# Estimates from a network trained on simulations

V7Se12 (C2/m); ML-r2SCAN+rVV10; total magnetic moment per atom 0.530 μ_B/atom
Ta₃InBi₃Pt (F-43m, cubic); ML-r2SCAN+rVV10; total magnetic moment per atom 0.001 μ_B/atom